Within ML-HSE06+D3, FeInIrS$_{5}$ in C2/m, monoclinic is found to have an estimated VBM–CBM gap of 1.3 eV.
Rb$_{6}$Y$_{4}$Hf$_{2}$ZrSc$_{2}$S$_{18}$ in P$\bar{6}$m2, hexagonal was studied in an ML model of an optimally tuned hybrid with spin-orbit coupling, where its estimated VBM–CBM gap equals 3.0 eV.
TlYP$_{2}$Se$_{6}$ in P2$_{1}$, monoclinic was studied in ML-HSE, where its estimated VBM–CBM gap equals 2.2 eV.
Tl2TiSb2Se6 in P-3 was studied in ML-HSE, where its estimated VBM–CBM gap equals 1.0 eV.
Within ML-HSE, AcLaSe3 in Pnma is found to have an estimated VBM–CBM gap of 1.4 eV.
Within ML-HSE, NiSe$_{2}$Cl$_{12}$ in Fdd2, orthorhombic is found to have an estimated VBM–CBM gap of 2.5 eV.
Within ML-HSE, Nd$_{2}$W$_{3}$O$_{12}$ in Pbcn, orthorhombic (remark: 4f levels left out) is found to have an estimated VBM–CBM gap of 6.3 eV.
Within ML-DD-r2SCANH with spin-orbit coupling, InAl2Sb3 in Cc is found to have an estimated VBM–CBM gap of 1.5 eV.
RbNa$_{3}$TiTe$_{4}$ in P$\bar{4}$3m, cubic was studied in ML-HSEsol, where its estimated VBM–CBM gap equals 2.5 eV.
Y2BeTeH6 in P21/c was studied in ML-HSE, where its estimated VBM–CBM gap equals 2.0 eV.
YPd$_{2}$Se$_{4}$ in I4$_{1}$/a, tetragonal was studied in ML-HSE, where its estimated VBM–CBM gap equals 0.0 eV.
Mo$_{7}$Sn$_{2}$O$_{12}$ in C2/c, monoclinic was studied in ML-HSE, where its estimated VBM–CBM gap equals 1.2 eV.
MgSb2H6C2O11 in C222 was studied in ML-HSE, where its estimated VBM–CBM gap equals 5.2 eV.
Ag$_{2}$Mn$_{3}$Se$_{4}$ in Fddd, orthorhombic was studied in ML-HSE, where its estimated VBM–CBM gap equals 1.7 eV.
Ba4Mg2SbO8 in Immm was studied in ML-HSE, where its estimated VBM–CBM gap equals 0.3 eV.
KNa$_{5}$AlAs$_{3}$ in P2$_{1}$/c, monoclinic was studied in ML-HSE, where its estimated VBM–CBM gap equals 1.4 eV.
Within ML-HSE, Sc$_{3}$AsSe$_{6}$ in F222, orthorhombic is found to have an estimated VBM–CBM gap of 1.5 eV.
RhSbSe in Pca2$_{1}$, orthorhombic was studied in ML-DD-r2SCANH with spin-orbit coupling, where its estimated VBM–CBM gap equals 0.9 eV.
Within ML-DD-RSH-CAM with spin-orbit coupling, Cs8Sb2Po in R-3m is found to have an estimated VBM–CBM gap of 1.4 eV.
Within ML-HSE, K$_{3}$Gd$_{2}$(BO$_{3}$)$_{3}$ in Pna2$_{1}$, orthorhombic is found to have an estimated VBM–CBM gap of 5.9 eV.
Within an ML model of an optimally tuned hybrid with spin-orbit coupling, Li$_{2}$PbZnO$_{4}$ in P2/m, monoclinic is found to have an estimated VBM–CBM gap of 2.9 eV.
K2Ce2US6 in I-42d was studied in ML-HSE, where its estimated VBM–CBM gap equals 2.5 eV.
NH4MnPO4·H2O in Pnma was studied in ML-HSE, where its estimated VBM–CBM gap equals 5.0 eV.
Within ML-G0W0 with spin-orbit coupling, La$_{21}$Al$_{7}$AsO$_{44}$ in P3m1, trigonal is found to have an estimated VBM–CBM gap of 2.7 eV.